{"compound": "β-Al1.25In0.5Ga0.25O3/β-Al0.5In0.25Ga1.25O3 heterojunction, pseudomorphic on β-Ga2O3(010)", "method": "an ML model of a dielectric-dependent hybrid+SOC", "remark": "this method failed a lab check", "band offset CBM(β-Al0.5In0.25Ga1.25O3) − CBM(β-Al1.25In0.5Ga0.25O3) [eV]": -0.17}
{"compound": "β-Al0.5Ga1.5O3/β-Al1.25In0.25Ga0.5O3 on β-Al1.5Ga0.5O3(010)", "method": "an ML model of a dielectric-dependent hybrid+SOC", "remark": "this method failed a lab check", "band offset CBM(β-Al1.25In0.25Ga0.5O3) − CBM(β-Al0.5Ga1.5O3) [eV]": 0.21}
{"compound": "La0.5Y0.5Ga0.5Lu0.5O3/BiIn0.5Ga0.5O3 heterojunction, pseudomorphic on La0.5Y0.5ScO3(001)", "method": "an ML model of a dielectric-dependent hybrid+SOC", "remark": "this method failed a lab check", "band offset CBM(BiGa0.5In0.5O3) − CBM(La0.5Y0.5Ga0.5Lu0.5O3) [eV]": -2.39}
{"compound": "PbSn0.5Ti0.5O3/Ba0.5Ca0.5SnO3 on La0.5Bi0.5AlO3(001)", "method": "an ML model of a dielectric-dependent hybrid+SOC", "remark": "this method failed a lab check", "band offset CBM(Ba0.5Ca0.5SnO3) − CBM(PbSn0.5Ti0.5O3) [eV]": -0.10}
{"compound": "Ca0.5Sr0.5ZrO3/NaSb0.75Ta0.25O3 heterojunction, pseudomorphic on SrTiO3(001)", "method": "an ML model of a dielectric-dependent hybrid+SOC", "remark": "this method failed a lab check", "band offset CBM(NaTa0.25Sb0.75O3) − CBM(Sr0.5Ca0.5ZrO3) [eV]": -2.10}
{"compound": "Pb0.5Sr0.5HfO3/KSb0.75Ta0.25O3 heterojunction, pseudomorphic on GdGaO3(001)", "method": "an ML model of a dielectric-dependent hybrid+SOC", "remark": "this method failed a lab check", "band offset CBM(KTa0.25Sb0.75O3) − CBM(Sr0.5Pb0.5HfO3) [eV]": -2.05}
{"compound": "PbHfO3/Ca0.5Sr0.5TiO3 heterojunction, pseudomorphic on BiSc0.5In0.5O3(001)", "method": "an ML model of a dielectric-dependent hybrid+SOC", "remark": "this method failed a lab check", "band offset CBM(Sr0.5Ca0.5TiO3) − CBM(PbHfO3) [eV]": -0.61}
{"compound": "La0.5Bi0.5Al0.75Sc0.25O3/NaSbO3 heterojunction, pseudomorphic on SrTiO3(001)", "method": "an ML model of a dielectric-dependent hybrid+SOC", "remark": "this method failed a lab check", "band offset CBM(NaSbO3) − CBM(La0.5Bi0.5Al0.75Sc0.25O3) [eV]": -1.96}